Surrogate-model predictions for known or invented materials.

We ran ML-r2SCAN+rVV10 on amorphous As18Si8Y74 (remark: a learned potential made the glass) and found that its elastic modulus is 57 GPa.